Estimates, from a fitted model

# ML-estimated bandgap [eV]; ML-estimated thermal conductivity [W/(m K)]; ML-estimated volume per atom [Å³]; ML-estimated bulk modulus B [gigapascals]
Ca(LaO2)2, 5.19 2.35 15.76 100
AgI2O7, 2.46 1.34 14.66 39.4
Ge0.03Pb0.9Se0.97S0.1, 0.33 0.90 28.4 47.5
AlIn4As5, 0.84 6.8 26.6 62
HoCaCuFeO5, 1.51 4.10 11.55 124
CsYbZnTe3, 1.44 0.75 35.5 20.0
HgCr1.6Bi0.4S4, 1.09 1.41 19.93 86
Cu2.03Zn1.04Ge0.66Si0.2852Sn0.0248Se4, 1.48 2.14 21.6 68